Surrogate-model predictions

rutile SnO2 (P42/mnm), Cl on O's site next to a vacancy of O; ML-estimated HSE06 (remark: shallow levels aren't counted); (3+/+) transition level above the valence band 2.04 eV
zircon (ZrSiO4), Zr-site Be adjacent to Si-site Li; ML-predicted HSE06 (remark: shallow levels aren't counted); (2+/+) double donor level above the valence band 0.18 eV
anatase TiO2 (I41/amd), Se on O's site next to Zr on Ti's site; ML-estimated HSE06; binding energy Eb (neutral pair from neutral constituents, positive means attraction) -0.18 eV
HfSiO4 (hafnium silicate) (I41/amd), migration of the Mo interstitial, zircon-type, q = 0; ML-predicted r²SCAN; migration barrier 0.96 eV
ZnS (F-43m), Sc migration by the interstitial mechanism, zinc-blende, charge +1; estimated HSE06; migration barrier 1.1 eV
cuprite (cuprous oxide), Cu-site Ti adjacent to interstitial Ni; surrogate HSE06 (remark: shallow levels aren't counted); (+/0) donor level above the valence band 1.63 eV
HfZrO4 (Pc), Ag on Zr's site next to Sr on Hf's site, an ordered alloy; ML-HSE06; binding energy Eb (Ag_Zr′′ + Sr_Hf′′ -> (Ag_Zr–Sr_Hf)′′′′, positive means attraction) -0.24 eV
CoSi2 (cobalt disilicide) (Fm-3m), Ba–vacancy pair moving on the Si sublattice, fluorite-type; ML-r²SCAN; migration barrier 2.61 eV